Machine-learning estimates, not calculations

## I4/mcm dinickel boride (110) with a P4/mmm iron platinum (001) overlayer
ML-estimated r2SCAN+rVV10 results
separation work: 4.48 J/m^2

## P6̄m2 tantalum nitride (101̄0) with a P6̄m2 tungsten mononitride (101̄0) overlayer
ML-estimated r2SCAN+rVV10 results
separation work: 3.25 J/m^2

## R-3m KNdTe2(10-11) on Fddd Sc2Te3(001)
ML-estimated r2SCAN+rVV10 results
separation work: 0.37 J/m^2

## Ti-terminated Ti₂GaC (0001) (211 MAX structure)–gold (001) interface
ML-estimated r2SCAN+rVV10 results
remark: this method has passed no lab check, and failed one on pairs that react
ideal work of separation (W_sep): 4.53 J/m^2

## Fm-3m TaN(100) on Pm-3n V3Sb(100)
ML-estimated r2SCAN+rVV10 results
separation work: 3.08 J/m^2

## Fm3̄m scandium monosulfide (100) with a Pm3̄m YPt₃ (100) overlayer
ML-estimated r2SCAN+rVV10 results
separation work: 2.89 J/m^2

## Cmcm CaAg (010) with a Pm3̄m CoGa (110) overlayer
ML-estimated r2SCAN+rVV10 results
separation work: 1.94 J/m^2

## F4̄3m indium phosphide (100) with an I4̄3d yttrium sesquicarbide (100) overlayer
ML-estimated r2SCAN+rVV10 results
remark: this method failed a lab check: work of separation
separation work: 2.22 J/m^2

## P2₁/c barium orthotitanate (001) with a Fm3̄m vanadium dihydride (111) overlayer
ML-estimated r2SCAN+rVV10 results
remark: this method failed a lab check: work of separation
separation work: 0.44 J/m^2

## P6₃/mmc zinc (0001) with a R3̄m Ti₅Al₂C₃ (0001) overlayer
ML-estimated r2SCAN+rVV10 results
separation work: 3.15 J/m^2

## Cmcm BaPd(010) on P4/mmm K2PdCl4(001)
ML-estimated r2SCAN+rVV10 results
remark: this method failed a lab check: work of separation
separation work: 1.05 J/m^2

## F4̄3m beryllium telluride (110) with an I4̄2d cadmium silicon arsenide (110) overlayer
ML-estimated r2SCAN+rVV10 results
separation work: 1.21 J/m^2